Te27.6Ta4.9O67.5 glass was studied in ML-r²SCAN+rVV10 (remark: a learned potential made the glass), where its formation energy equals -1.41 eV/atom.
glassy indium-silver (78 at.% In and 22 at.% Ag) was studied in ML-r²SCAN+rVV10 (remark: a learned potential made the glass), where its formation energy equals -0.01 eV/atom.
amorphous As18Al54S28 was studied in ML-r²SCAN+rVV10 (remark: a learned potential made the glass), where its formation energy equals -0.62 eV/atom.
Within ML-r²SCAN+rVV10, indium-germanium-silicon-selenium glass (7 at.% In, 34 at.% Ge, 31 at.% Si and 28 at.% Se) (remark: a learned potential made the glass) is found to have a formation energy of -0.05 eV/atom.
Within ML-r²SCAN+rVV10, Zr14.6La13.3Mg10.3Hf4.7O33.1N23.9 glass (remark: a learned potential made the glass) is found to have a formation energy of -2.63 eV/atom.
Within ML-r²SCAN+rVV10, Si34.2La8O12.1N45.6 glass (remark: a learned potential made the glass) is found to have a formation energy of -1.61 eV/atom.
amorphous S64Zn30Zr6 oxide was studied in ML-r²SCAN+rVV10 (remark: a learned potential made the glass), where its formation energy equals -1.94 eV/atom.
Within ML-r²SCAN+rVV10, amorphous Zr53Hf22Co14Al11 oxide (remark: a learned potential made the glass) is found to have a formation energy of -3.46 eV/atom.
amorphous Ge27Zn14Se38Te21 was studied in ML-r²SCAN+rVV10 (remark: a learned potential made the glass), where its formation energy equals -0.21 eV/atom.
Within ML-r²SCAN+rVV10, titanium-carbon-nitrogen-hydrogen glass (15 at.% Ti, 53 at.% C, 14 at.% N and 18 at.% H, density 2.730 g/cm³) (remark: a learned potential made the glass) is found to have a formation energy of -0.02 eV/atom.
tantalum-antimony-sulfur glass (20 at.% Ta, 48 at.% Sb and 32 at.% S) was studied in ML-r²SCAN+rVV10 (remark: a learned potential made the glass), where its formation energy equals -0.32 eV/atom.
Within ML-r²SCAN+rVV10, germanium-tellurium-selenium-sulfur glass (31 at.% Ge, 22 at.% Te, 34 at.% Se and 13 at.% S) (remark: a learned potential made the glass) is found to have a formation energy of -0.13 eV/atom.
Within ML-r²SCAN+rVV10, amorphous Si60Li26B14 oxide (remark: a learned potential made the glass) is found to have a formation energy of -2.82 eV/atom.
glassy hafnium-cobalt (54 at.% Hf and 46 at.% Co) was studied in ML-DFT-r2SCAN (remark: a learned potential made the glass), where its formation energy equals -0.15 eV/atom.
amorphous Ge39Ga14S47 was studied in ML-r²SCAN+rVV10 (remark: a learned potential made the glass), where its formation energy equals -0.27 eV/atom.
amorphous W41Zn36Sn23 oxide was studied in ML-r²SCAN+rVV10 (remark: a learned potential made the glass), where its formation energy equals -1.98 eV/atom.
Within ML-r²SCAN+rVV10, amorphous Mo61La39 oxide (remark: a learned potential made the glass) is found to have a formation energy of -2.87 eV/atom.
zinc-tellurium-selenium glass (23 at.% Zn, 22 at.% Te and 55 at.% Se) was studied in ML-r²SCAN+rVV10 (remark: a learned potential made the glass), where its formation energy equals -0.22 eV/atom.
Within ML-DFT-r2SCAN, glassy tungsten-molybdenum-tantalum (64 at.% W, 19 at.% Mo and 17 at.% Ta) (remark: a learned potential made the glass) is found to have a formation energy of 0.34 eV/atom.
Within ML-r²SCAN+rVV10, Ta19.8Na10.6Zr4.9O64.7 glass (remark: a learned potential made the glass) is found to have a formation energy of -3.00 eV/atom.
Within ML-r²SCAN+rVV10, Si20.6Zr10.7Al8.3O31.4N29 glass (remark: a learned potential made the glass) is found to have a formation energy of -2.22 eV/atom.
indium-silicon-tellurium glass (13 at.% In, 5 at.% Si and 82 at.% Te) was studied in ML-r²SCAN+rVV10 (remark: a learned potential made the glass), where its formation energy equals -0.03 eV/atom.
antimony-tellurium-selenium glass (57 at.% Sb, 13 at.% Te and 30 at.% Se) was studied in ML-r²SCAN+rVV10 (remark: a learned potential made the glass), where its formation energy equals -0.04 eV/atom.
Within ML-r²SCAN+rVV10, amorphous Nb52Y30Mo18 oxide (remark: a learned potential made the glass) is found to have a formation energy of -3.05 eV/atom.